Rough figures, taken from calculations and perturbed at random.

Result for a pair made of beryllium replacing gallium and aluminum replacing gallium (Be<sub>Ga</sub>–Al<sub>Ga</sub>) in beta-gallium(III) oxide, approximate PBE0 level, complex binding energy ((Al<sub>Ga</sub>-Be<sub>Ga</sub>)<sup>-</sup> from Al<sub>Ga</sub><sup>0</sup> + Be<sub>Ga</sub><sup>-</sup>, positive means attraction): 0.19 eV.
Property: complex binding energy (Fermi level at the conduction band minimum, positive means attraction); system: a vacancy of In next to interstitial H in bixbyite In2O3 (Ia-3); approximate HSE06 value: about 2.46 eV.
Within approximate r2SCAN, the complex binding energy ((S<sub>N</sub>-Sc<sub>Ga</sub>)<sup>+</sup> from S<sub>N</sub><sup>+</sup> + Sc<sub>Ga</sub><sup>0</sup>, positive means attraction) for a pair made of scandium replacing gallium and sulfur replacing nitrogen (Sc<sub>Ga</sub>–S<sub>N</sub>) in GaN (gallium(III) nitride) comes to 0.14 eV.
The approximate PBE0 data give the complex binding energy ((C<sub>O</sub>-Ge<sub>Ga</sub>)<sup>0</sup> from C<sub>O</sub><sup>-</sup> + Ge<sub>Ga</sub><sup>+</sup>, positive means attraction) for a pair made of germanium replacing gallium and carbon replacing oxygen (Ge<sub>Ga</sub>–C<sub>O</sub>) in β-gallium(III) oxide (C2/m, no. 12) as 1.26 eV.
Note that the approximate HSE06 complex binding energy (Fermi level at the host's own trapped hole's level, positive means attraction) for a pair made of indium replacing gallium and iron replacing gallium (In<sub>Ga</sub>–Fe<sub>Ga</sub>) in monoclinic gallium(III) oxide is 0.33 eV.
Evaluating the complex binding energy ((Al<sub>Zr</sub>-H<sub>i</sub>)<sup>+</sup> from Al<sub>Zr</sub><sup>0</sup> + H<sub>i</sub><sup>+</sup>, positive means attraction) for Al on Zr's site next to interstitial H in monoclinic ZrO2 (P21/c) with approximate r2SCAN gives 0.1 eV.
For a pair made of a fluorine interstitial and oxygen replacing fluorine (F<sub>i</sub>–O<sub>F</sub>) in fluorite calcium fluoride (remark: O_F–F_i(+2) has rearranged away from the named sites; the host may rearrange around O_F(+2); the host may rearrange around F_i(+1)), the approximate HSE06 complex binding energy (Fermi level at the host's own trapped hole's level, positive means attraction) is about 1.11 eV.
For reference, the approximate HSE06 complex binding energy ((Ti<sub>Hf</sub>-Y<sub>Hf</sub>)<sup>2-</sup> from Ti<sub>Hf</sub><sup>-</sup> + Y<sub>Hf</sub><sup>-</sup>, positive means attraction) for a pair made of yttrium replacing hafnium and titanium replacing hafnium (Y<sub>Hf</sub>–Ti<sub>Hf</sub>) in o-hafnia (Pca2<sub>1</sub>, no. 29) is -0.02 eV.
The entry for Si on Al's site next to a vacancy of N in wurtzite AlN (P63mc) records the approximate HSE06 complex binding energy ((Si<sub>Al</sub>-V<sub>N</sub>)<sup>2+</sup> from Si<sub>Al</sub><sup>+</sup> + V<sub>N</sub><sup>+</sup>, positive means attraction) as -0.7 eV.
Approximate HSE06 complex binding energy ((N<sub>O</sub>-V<sub>O</sub>)<sup>2+</sup> from N<sub>O</sub><sup>0</sup> + V<sub>O</sub><sup>2+</sup>, positive means attraction) for a pair made of an oxygen monovacancy and nitrogen replacing oxygen (V<sub>O</sub>–N<sub>O</sub>) in MgO (magnesia): 0.5 eV.
Note on Li on Al's site next to a vacancy of N in wurtzite AlN (P63mc): complex binding energy ((Li<sub>Al</sub>-V<sub>N</sub>)<sup>2-</sup> from Li<sub>Al</sub><sup>2-</sup> + V<sub>N</sub><sup>0</sup>, positive means attraction) with approximate PBE0 is 1.03 eV.
Entry for Mg on Si's site next to interstitial H in beta-Si3N4 (P63/m): approximate r2SCAN complex binding energy ((Mg<sub>Si</sub>-H<sub>i</sub>)<sup>3-</sup> from Mg<sub>Si</sub><sup>2-</sup> + H<sub>i</sub><sup>-</sup>, positive means attraction) = -0.8 eV.
Note on a pair made of strontium replacing lanthanum and nitrogen replacing oxygen (Sr<sub>La</sub>–N<sub>O</sub>) in hexagonal lanthana (P-3m1, no. 164) (remark: the host may rearrange around N_O–Sr_La(+1); the host may rearrange around N_O(+2)): complex binding energy ((N<sub>O</sub>-Sr<sub>La</sub>)<sup>+</sup> from N<sub>O</sub><sup>2+</sup> + Sr<sub>La</sub><sup>-</sup>, positive means attraction) with approximate HSE06 is 0.70 eV.
Going by approximate HSE06, the complex binding energy ((Zn<sub>Al</sub>-Zn<sub>Al</sub>)<sup>2-</sup> from Zn<sub>Al</sub><sup>-</sup> + Zn<sub>Al</sub><sup>-</sup>, positive means attraction) for a pair made of zinc replacing aluminum and zinc replacing aluminum (Zn<sub>Al</sub>–Zn<sub>Al</sub>) in corundum (aluminum oxide) should be about -0.74 eV.
Approximate HSE06 predicts the complex binding energy ((H<sub>i</sub>-H<sub>i</sub>)<sup>0</sup> from H<sub>i</sub><sup>0</sup> + H<sub>i</sub><sup>0</sup>, positive means attraction) for a pair made of an interstitial hydrogen atom and an interstitial hydrogen atom (H<sub>i</sub>–H<sub>i</sub>) in molybdenite (molybdenum disulphide) (P6<sub>3</sub>/mmc, no. 194) to be about 1.89 eV.
For the complex binding energy ((In<sub>Sn</sub>-In<sub>Sn</sub>)<sup>0</sup> from In<sub>Sn</sub><sup>0</sup> + In<sub>Sn</sub><sup>0</sup>, positive means attraction) of a pair made of indium replacing tin and indium replacing tin (In<sub>Sn</sub>–In<sub>Sn</sub>) in rutile stannic oxide (P4<sub>2</sub>/mnm, no. 136), approximate HSE06 yields -0.05 eV.
